Estimates for ideal, clean interfaces

| Compound | Theory | Remark | Interfacial work of separation [J m-2] |
|---|---|---|---|
| cubic ZrW₂ (110) on monoclinic Y₂MoO₆ (010) | surrogate r²SCAN+rVV10 | this method failed a lab check: work of separation | 2.9 |